Surrogate-model predictions

Task: estimate the ML-estimated HSE06 result for S on O's site next to interstitial Cl in beta-Ga2O3 (C2/m) (remark: shallow levels aren't counted).
Answer: charge-state transition level (+5/+3) referenced to the VBM 0.86 eV

Q: What does surrogate HSE06 give for Ga-site W complexed with Ga-site Sc in GaN (remark: shallow levels aren't counted)?
A: The charge-state transition level (+3/+2) referenced to the VBM is 1.21 eV.

Task: estimate the surrogate HSE06 result for B-site Ge complexed with N-site Ga in c-BN (remark: shallow levels aren't counted).
Answer: charge-state transition level (+3/+2) referenced to the VBM 0.33 eV

Q: What does ML-predicted HSE06 give for an interstitial Fe atom complexed with O-site Se in alpha-Al2O3 (R-3c) (remark: shallow levels aren't counted)?
A: The charge-state transition level (+4/+3) referenced to the VBM is 0.74 eV.

Task: estimate the ML-predicted HSE06 result for an interstitial F atom complexed with an interstitial Cr atom in GaAs (remark: shallow levels aren't counted).
Answer: charge-state transition level (+1/0) referenced to the VBM 0.45 eV

Q: What does estimated HSE06 give for interstitial Cu next to interstitial O in alpha-quartz SiO2 (P3221) (remark: shallow levels aren't counted)?
A: The charge-state transition level (+2/+1) referenced to the VBM is 0.74 eV.

Task: estimate the estimated HSE06 result for an interstitial Li atom complexed with a Zn vacancy defect in ZnO (remark: shallow levels aren't counted).
Answer: charge-state transition level (+1/0) referenced to the VBM 0.08 eV

Task: estimate the estimated HSE06 result for an In vacancy defect complexed with O-site C in bixbyite In2O3 (Ia-3) (remark: shallow levels aren't counted).
Answer: charge-state transition level (+3/+2) referenced to the VBM 2.21 eV

Task: estimate the ML-estimated HSE06 result for an interstitial Mn atom complexed with Mg-site Ag in MgO (remark: shallow levels aren't counted).
Answer: charge-state transition level (+2/+1) referenced to the VBM 2.16 eV

Task: estimate the ML-HSE06 result for Zn-site Ti complexed with O-site N in InGaZnO4 (P2/m) (long-range-ordered alloy) (remark: shallow levels aren't counted).
Answer: charge-state transition level (+6/+2) referenced to the VBM 0.51 eV

Task: estimate the surrogate HSE06 result for an interstitial Co atom complexed with P-site S in GaP (remark: shallow levels aren't counted).
Answer: charge-state transition level (+2/+1) referenced to the VBM 1.34 eV

Task: estimate the estimated HSE06 result for Hf-site W complexed with O-site Se in o-HfO2 (Pca21) (remark: shallow levels aren't counted).
Answer: charge-state transition level (+8/+6) referenced to the VBM 0.31 eV

Q: What does ML-predicted HSE06 give for an interstitial Cu atom complexed with Zr-site Be in HfZrO4 (Pc) (long-range-ordered alloy) (remark: shallow levels aren't counted)?
A: The charge-state transition level (+1/0) referenced to the VBM is 1.2 eV.

Task: estimate the estimated HSE06 result for an interstitial H atom complexed with Al-site Ga in AlN (remark: shallow levels aren't counted).
Answer: charge-state transition level (+1/-1) referenced to the VBM 3.28 eV

Task: estimate the ML-predicted HSE06 result for Sc-site Zr complexed with O-site I in bixbyite Sc2O3 (remark: shallow levels aren't counted).
Answer: charge-state transition level (0/-2) referenced to the VBM 5.29 eV